# ML estimates for real and hypothetical materials (not calculations)

[ML-r2SCAN+rVV10] MnTa2Se6 (space group C2/m): predicted band gap = 0.0 eV